Calculated results with some random noise added

With approximate DFT-HSE06, we obtain for a nearest-neighbor V_Si–As_Si pair in 4H-SiC (space group #186) (remark: As_Si–v_Si can rearrange into a lower defect) a (3−/2−) level relative to the valence band maximum of 2.74 eV.
Calculations on a nearest-neighbor Lu_Hf–Ca_Hf pair in monoclinic HfO₂ with approximate DFT-HSE06 (remark: the host may rearrange around Ca_Hf–Lu_Hf(+1); the host may rearrange around Ca_Hf–Lu_Hf(0)) yield a (0/1+) level relative to the valence band maximum of 0.04 eV.
With approximate DFT-HSE06, we obtain for a nearest-neighbor Nᵢ–Ga_Al pair in wurtzite AlN a (3−/1−) level relative to the valence band maximum of 4.94 eV.
With approximate DFT-HSE06, we obtain for the point defect Pd_Si in c-Si a (0/1+) level relative to the valence band maximum of 0.23 eV.
With approximate DFT-HSE06, we obtain for Be on B's site next to Mg on B's site in h-BN (space group P63/mmc) (remark: Be_B–Mg_B(-1) has rearranged away from the named sites; Be_B–Mg_B(-2) has rearranged away from the named sites) a (2−/1−) level relative to the valence band maximum of 2.95 eV.
Calculations on a nearest-neighbor V_O–Hf_Si pair in α-quartz SiO₂ with approximate DFT-HSE06 yield a pairing energy for Fermi level in the middle of the gap (energy cost of separating the pair) of -0.3 eV.
Calculations on a nearest-neighbor Hᵢ–V_O pair in theta-Al₂O₃ (space group #12) with approximate DFT-HSE06 yield a pairing energy for V_O⁰ + Hᵢ¹⁻ -> (V_O-Hᵢ)¹⁻ (energy cost of separating the pair) of 0.14 eV.
With approximate DFT-HSE06, we obtain for a nearest-neighbor V_Zr–V_O pair in monoclinic ZrO₂ (space group #14) (remark: the host may rearrange around v_O–v_Zr(0)) a (2−/0) level relative to the valence band maximum of 1.19 eV.
Calculations on a nearest-neighbor Zn_Ga–S_N pair in wurtzite GaN with approximate DFT-HSE06 yield a pairing energy for neutral defects (energy cost of separating the pair) of 3.86 eV.
With approximate DFT-r2SCAN, we obtain for sodium diffusing interstitially in zinc blende ZnSe (space group #216) (q = +1) a ΔEm for 3D migration of 0.93 eV.
With approximate DFT-HSE06, we obtain for Cl on O's site next to Li on Ga's site in β-Ga2O3 (space group C2/m) a (0/1+) level relative to the valence band maximum of 1.11 eV.
Calculations on a nearest-neighbor V_Ge–Si_Ge pair in diamond-cubic Ge (space group #227) with approximate DFT-HSE06 yield a pairing energy for Si_Ge⁰ + V_Ge²⁻ -> (Si_Ge-V_Ge)²⁻ (energy cost of separating the pair) of -0.47 eV.
Calculations on phosphorus-vacancy-assisted migration of phosphorus-site selenium in zinc blende InP (space group #216) (q = 0) with approximate DFT-HSE06 yield a ΔEm for 3D migration of 2.05 eV.
Calculations on a nearest-neighbor V_O–N_O pair in monoclinic InGaZnO₄ (space group #10) (an ordered alloy) with approximate DFT-HSE06 (remark: the host may rearrange around N_O–v_O(+7); N_O–v_O(+7) may not be converged; N_O(+5) may not be converged) yield a pairing energy for N_O⁵⁺ + V_O²⁺ -> (N_O-V_O)⁷⁺ (energy cost of separating the pair) of -1.98 eV.
Calculations on a nearest-neighbor Sn_Zn–In_Zn pair in zincite (ZnO) with approximate DFT-HSE06 yield a pairing energy for In_Zn¹⁺ + Sn_Zn¹⁺ -> (In_Zn-Sn_Zn)²⁺ (energy cost of separating the pair) of -0.08 eV.